Calculated results with some random noise added

Q: What does approximate DFT (r2SCAN) give for H migration by the interstitial mechanism in AlAs (F-43m) (zinc-blende, charge +1)?
A: The migration barrier for 3D diffusion is 0.61 eV.

Task: estimate the approximate hybrid DFT (HSE06) result for Se migration by the vacancy mechanism in InGaAs2 (P-4m2) (ordered zinc-blende, on As's site, paired with a vacancy of As, charge +2) (remark: The guest and the vacancy have formal charges of one sign, so they may repel, and be kept together only by the definition).
Answer: migration energy barrier E$_{m}$ parallel to the (0 0 1) plane 2.45 eV

Q: What does approximate DFT (r2SCAN) give for aluminum interstitial migration in ZnS (No. 216) (zinc-blende, q = +3) (remark: In r2SCAN a form with the displaced host atom further from the guest, or the host further rearranged, lies up to 0.3 eV below the lowest compact form)?
A: The migration barrier for 3D diffusion is 2.08 eV.

Task: estimate the approximate DFT (r2SCAN) result for silicon interstitial migration in CaF$_{2}$ (No. 225) (fluorite-type, q = 0).
Answer: migration barrier for 3D diffusion 0.06 eV

Q: What does approximate DFT (r2SCAN) give for Cl migration by the interstitial mechanism in GaSb (F-43m) (zinc-blende, charge -1)?
A: The migration barrier for 3D diffusion is 1.46 eV.